Surrogate-model predictions for real and hypothetical materials (not first-principles results)

ML-r²SCAN gives ScNi2 in contact with GaSb(001) a specific interface energy γi of 0.35 J/m^2.
ML-r²SCAN gives Nb3Sb in contact with GaN(000-1) a specific interface energy γi of 0.72 J/m^2.
ML-r²SCAN predicts that TaRu in contact with SiGe(110) has a specific interface energy γi of 0.14 J/m^2.
ML-r²SCAN gives Ti3Cu4 in contact with CdSe(10-10) a specific interface energy γi of -0.34 J/m^2.
ML-r²SCAN gives ReO3 in contact with 6H-SiC(000-1) a specific interface energy γi of -3.14 J/m^2.
ML-r²SCAN gives C49-TiSi2 in contact with Ga2AsP(001) a specific interface energy γi of 0.72 J/m^2.
ML-r²SCAN gives Cu2Sb in contact with SiGe(001) a specific interface energy γi of 0.63 J/m^2.
ML-r²SCAN predicts that RuGa in contact with β-Ga2O3(-201) has a specific interface energy γi of 1.36 J/m^2.
ML-r²SCAN predicts that ScSn2 in contact with AlP(110) has a specific interface energy γi of 0.40 J/m^2.
ML-r²SCAN predicts that YRh2 on InP(001) has a specific interface energy γi of -0.30 J/m^2.
ML-r²SCAN predicts that Pd2Si in contact with ZnSe(001) has a specific interface energy γi of 1.22 J/m^2.
ML-r²SCAN predicts that Pd5B2 in contact with Ge(001) has a specific interface energy γi of 0.30 J/m^2.